These calculated values have been blurred a little, so none is exact

approximate HSE06 gives Ga on the Al site next to Ga at an Al site in wurtzite AlN a binding energy for all-neutral constituents of -0.42 eV.

approximate HSE06 predicts that Al on Si's site next to C on Si's site in 4H-SiC [P63mc] has a binding energy (positive if they attract) (Al_Si(-1) + C_Si(0) → Al_Si–C_Si(-1)) of 0.37 eV.